ML-r²SCAN, quasi-harmonic to first order predicts that Pa$_4$Sr$_3$Ge$_2$N$_6$ (C2/m) has an α$_V$/3 at 300 K (r2SCAN) of 8.5 ×10⁻⁶ K⁻¹.

ML-r²SCAN, quasi-harmonic to first order predicts that Sc3Pd4Zn2 (Amm2) has an α$_V$/3 at 300 K (r2SCAN) of 13.4 ×10⁻⁶ K⁻¹.

ML-r²SCAN, quasi-harmonic to first order gives TaCrB2 (Amm2) an α$_V$/3 at 300 K (r2SCAN) of 5.4 ×10⁻⁶ K⁻¹.

ML-DFT-r2SCAN predicts that Sn$_2$N (P$\bar{3}$1m) has an orientation-averaged linear expansion coefficient α(300 K) of 12.7 ×10⁻⁶ K⁻¹.

ML-r²SCAN, quasi-harmonic to first order gives Sr$_2$Nb$_2$O$_7$ (C2/m) an α$_V$/3 at 300 K (r2SCAN) of 3.6 ×10⁻⁶ K⁻¹.

ML-DFT-r2SCAN gives Co$_6$Si$_3$Ni$_4$Ge$_2$ (P$\bar{3}$m1) an orientation-averaged linear expansion coefficient α(300 K) of 12.1 ×10⁻⁶ K⁻¹.

ML-r²SCAN, quasi-harmonic to first order predicts that CuSe (F$\bar{4}$3m) has an α$_V$/3 at 300 K (r2SCAN) of 8.8 ×10⁻⁶ K⁻¹.

ML-r²SCAN+rVV10 gives Sr$_3$Ge$_2$As$_4$ (P$\bar{1}$) an orientation-averaged linear expansion coefficient α(300 K) of 12.2 ×10⁻⁶ K⁻¹.